Calculated results with some random noise added

A complex of Ca at a Ga site and Si substituting for Ga in hexagonal GaN was studied in approximate HSE06, where its transition level above valence band (+1/0) equals -0.1 eV.

Within approximate HSE06, Lu on Hf's site next to Nb on Hf's site in monoclinic HfO2 is found to have a binding energy of the complex formed via Lu_Hf(-1) + Nb_Hf(-1) → Lu_Hf–Nb_Hf(-2) of 0.17 eV.

Within approximate HSE06, a Si_Ge substitution paired with silicon substituting for germanium in quartz-type GeO2 is found to have a reaction energy gain for Si_Ge(0) + Si_Ge(0) → Si_Ge–Si_Ge(0) of -0.08 eV.

Within approximate HSE06, Ga on Ge's site next to P on Ge's site in diamond-cubic Ge (space group Fd-3m) is found to have a charge-neutral pair binding energy of 1.1 eV.